Predictions of a model fitted to DFT

ML-r²SCAN with HSE06 band edges run on monoclinic ZnTl2O2 (C2/c, monoclinic), interstitial O (O_i), at the defect's most favorable μ limit (remark: further charges may be stable) finished: defect formation energy with E_F halfway between the VBM and CBM = 1.13 eV
an ML model of the study of a defect (r²SCAN+rVV10, against HSE06's band edges) run on trigonal hafnium molybdate (P-31c, trigonal), substitutional As impurity at the Mo site (AsMo) (remark: further charges may be stable) finished: defect formation energy at mid-gap under the most favorable growth conditions = 1.63 eV
an ML model of the study of a defect (r²SCAN+rVV10, against HSE06's band edges) run on Bi4Sb2S3 (P-3m1), interstitial H (remark: further charges may be stable) finished: defect formation energy at mid-gap under the most favorable growth conditions = 0.70 eV
ML-r²SCAN+rVV10 with HSE06 band edges run on Mg3ZnPo4 (P-4m2), Zn on Mg's site, in the growth that favours it most (remark: further charges may be stable) finished: defect formation energy with E_F halfway between the VBM and CBM = -0.04 eV
ML-r²SCAN with HSE06 band edges run on monoclinic ZnGeAsP (Cc, monoclinic), substitutional S impurity at the As site (SAs), at the defect's most favorable μ limit (remark: further charges may be stable) finished: defect formation energy with E_F halfway between the VBM and CBM = 1.28 eV
ML-r²SCAN with HSE06 band edges run on cubic yttrium palladium bismuthide (F-43m, cubic), substitutional Zn impurity at the Bi site (ZnBi), at the defect's most favorable μ limit (remark: further charges may be stable) finished: defect formation energy with E_F halfway between the VBM and CBM = 1.17 eV
ML-r²SCAN with HSE06 band edges run on cubic TiZrBa2O6 (Fm-3m, cubic), substitutional K impurity at the Ba site (KBa), at the defect's most favorable μ limit (remark: further charges may be stable) finished: defect formation energy with E_F halfway between the VBM and CBM = -0.05 eV
ML-r²SCAN+rVV10 with HSE06 band edges run on monoclinic ScGdNaKS4 (P2_1/m, monoclinic), substitutional F impurity at the S site (FS), at the defect's most favorable μ limit (remark: further charges may be stable) finished: defect formation energy with E_F halfway between the VBM and CBM = -0.13 eV
ML-r²SCAN+rVV10 with HSE06 band edges run on Li4LuMgP3 (P21), Ge on P's site, in the growth that favours it most (remark: further charges may be stable) finished: defect formation energy with E_F halfway between the VBM and CBM = 0.84 eV
ML-r²SCAN with HSE06 band edges run on orthorhombic Ga4LaNaS8 (Fddd, orthorhombic), substitutional Mg impurity at the Na site (MgNa), at the defect's most favorable μ limit (remark: further charges may be stable) finished: defect formation energy with E_F halfway between the VBM and CBM = 0.57 eV
an ML model of the study of a defect (r²SCAN, against HSE06's band edges) run on monoclinic Al5Ga3Zn4O16 (P2, monoclinic), interstitial Pt (Pt_i) (remark: further charges may be stable) finished: defect formation energy at mid-gap under the most favorable growth conditions = 5.91 eV
ML-r²SCAN with HSE06 band edges run on In2AlN3 (Cmc21), interstitial Co, in the growth that favours it most (remark: further charges may be stable) finished: defect formation energy with E_F halfway between the VBM and CBM = 2.40 eV